Values estimated by a neural network (not first-principles results):

[ML-r²SCAN] PrZrN2 in Cc: volume per atom = 14.7 Å^3/atom
[ML-r²SCAN+rVV10] O5 Rb3 Re1 in R-3c: volume per atom = 18.7 Å^3/atom
[ML-r²SCAN] Zr5Be12Zn5 in Cmmm: volume per atom = 12.7 Å^3/atom
[ML-r²SCAN] LaPt10Si2 in Pmma: volume per atom = 16.6 Å^3/atom